Task: estimate the ML-r²SCAN+rVV10 with HSE06 band edges result for N on S's site in HgCd2S3 (Cc) (in the growth that favours it most) (remark: further charges may be stable).
Answer: energy of defect formation with the Fermi level at the gap centre 4.05 eV

Q: What does ML-r²SCAN+rVV10 with HSE06 band edges give for a sulfur interstitial in AlFe2SbS5 (P21, no. 4) (under the most favorable growth conditions for the defect) (remark: further charges may be stable)?
A: The energy of defect formation with the Fermi level at the gap centre is 1.43 eV.